This document contains no calculations or measurements, only machine-learned estimates of what each named method would give. Some random noise has been added.

The ML-DFT (r2SCAN) value of the interfacial segregation energy (energy at the preferred interface site, taking the semiconductor interior as zero) for one Nb atom in an interstitial position at an interface site in the V/SiGe(110) stack (remark: an idealized interface) is about -2.5 eV.
We consider the Cr/Si(111) interface with the Pt_i defect (remark: an idealized interface), for which the ML-DFT (r2SCAN) interfacial dopant segregation energy is -3.41 eV.
If you need the dopant segregation energy for an interstitial Co atom at the buried interface of PrYO3-covered Ge(001) (remark: an idealized interface; a learned potential made the glass), ML-DFT (r2SCAN) gives -0.56 eV.
For the segregation energy (dopant energy at the best interface site minus that inside the semiconductor) for an interstitial Pt atom in the interfacial region of ZrGe/Si(001) (remark: an idealized interface), the ML-DFT (r2SCAN) value is -2.8 eV.
